Surrogate-model predictions

1. P6/mmm FeSn(10-10) on P4/mbm Nb3B2(111): estimated r²SCAN+rVV10 work of interfacial separation 3.77 J m⁻²